Approximate values: calculated results with some random noise added.

The approximate HSE prediction for the binding energy (positive if they attract) (between neutral defects) of a defect pair of a substitutional Sn dopant and a substitutional Sn dopant in carbon (Fd-3m) (remark: Sn_C–Sn_C(0) may not be converged) is about -4.3 eV.
Applied to the C–vacancy pair in diamond-cubic germanium (Fd-3m), approximate HSE gives the binding energy (positive if they attract) (Fermi level at the conduction band's bottom) as about 0.25 eV.
The partition energy (inside In0.5Al0.5P less inside In0.5Ga0.5P) obtained with approximate HSE for Bi in place of P at the interface of In0.5Al0.5P on In0.5Ga0.5P(001) (1.55×10¹⁴ per cm²) is about 0.1 eV.
System: P hopping between interstitial positions in monoclinic hafnia (net charge +5); functional: approximate r²SCAN; upper bound on the migration barrier (in all three dimensions): about 3.54 eV.
